At the ML-DFT-r2SCAN level, a-SiO₂ with a crystalline ZrC overlayer (remark: a learned potential made the glass) shows a work of separation with slabs frozen at the interface geometry of 1.22 J/m^2.
At the ML-DFT-r2SCAN level, Pd₃Si (Pmma) shows a shear modulus of 50 GPa.
At the ML-DFT-r2SCAN level, SrTh₂GeNb₂O₁₂ (Cm) shows a predicted Eg of 3.81 eV.
According to ML-DFT-r2SCAN, the (11-26) surface of MnCrNbO₆ (P312) has an ionization potential of 6.27 eV.
According to ML-r2SCAN+rVV10, the CuAl(001)/WSe₂(0001) interface (remark: this method failed a lab check) has a work of separation of 0.65 J/m^2.
According to ML-r2SCAN+rVV10, a Sn(100)/PdCoO₂(01−12) (delafossite type) stack (remark: this method failed a lab check) has a work of separation of 1.43 J/m^2.
According to ML-DFT-r2SCAN, the WB₂/ZnO(10-10) contact has an areal energy density of the interface of 1.48 J/m^2.
At the ML-DFT-r2SCAN level, the (0001) surface of Ca₃Al₁₄Cu₁₁ (P6₃/mmc) shows a work function Φ of 3.88 eV.
According to ML-r2SCAN+rVV10 with HSE06 band edges, Fd-3m Bi2Ir2O7(100) on P-3m1 SrMg2As2(0001) (remark: this method failed a lab check) has a Schottky barrier height for electrons of 1.22 eV.
According to ML-DFT-r2SCAN, MgGa₂As₂O₇ (R32) has an ε(0) of 7.3.
At the ML-DFT-r2SCAN level, LiPb₃O₆ (R3) shows a ΔHf of -1.13 eV per atom.
According to ML-DFT-r2SCAN, the (411) surface of TiFe7 (Im-3m) has a specific surface energy of 2.54 J/m^2.
According to ML-r2SCAN+rVV10, Ba2CuHfSe5 (Cmc21) has a B0 of 44.1 GPa.
At the ML-DFT-r2SCAN level, the (211) surface of Sr₄CeTi₃O₁₂ (I4₁/a) shows a specific surface energy of 1.18 J/m^2.
At the ML-DFT-HSE06 level, Zn₅Sc₆O₁₄ (C2/m) shows a predicted Eg of 4.56 eV.
At the ML-DFT-HSE06 level, CuGeS₂ (I-42d) shows a predicted Eg of 0.00 eV.